# ML estimates for real and hypothetical materials

Compound, Space group, Theory, Optical absorption edge at 10 μm⁻¹ (direct transitions only) [eV]
Y4Ni3CoO12, "P-1, #2", ML-r²SCAN+U shifted to the HSE06 gap, 1.63
MgO2Cl2, C2/m, ML-r²SCAN shifted to the HSE06 gap + spin-orbit coupling, 6.29